Machine-learning estimates (not first-principles results)

triclinic NaBaP3O6Br3H3 in P-1, #2
functional: ML-DFT-r2SCAN
ΣI_IR: 8694 km/mol

AgGa2O4 in I-42d
functional: ML-r2SCAN and HSE06
ΣI_IR: 4126 km/mol

cubic In7AlP8 in F-43m, #216
functional: ML-r2SCAN+rVV10 and r2SCAN
ΣI_IR: 6339 km/mol

Ba2Gd(SiO3)2Br3 in Pbcn
functional: ML-r2SCAN and HSE06
ΣI_IR: 7830 km/mol

PbTiO4 in I41md
functional: ML-DFT-r2SCAN
ΣI_IR: 9722 km/mol

BaLaAgSeS2 in Cmcm
functional: ML-r2SCAN+rVV10 and r2SCAN
ΣI_IR: 1840 km/mol

monoclinic BiFeSe3 in Pm, #6
functional: ML-r2SCAN+U and HSE06
ΣI_IR: 1325 km/mol

SeO(SnO4) in Pnma
functional: ML-r2SCAN+U and HSE06
ΣI_IR: 4660 km/mol